Within ML-r2SCAN, Li8Sn2Ir8Pd7Rh7 in I4mm is found to have a volume scaling exponent of the magnetic moment of 5.2.